ML estimates for known or invented materials (not simulated directly)

compound	space group	theory	surface energy γ [J/m2]
orthorhombic MgNiSn(011)	Cmcm	ML-r²SCAN	0.98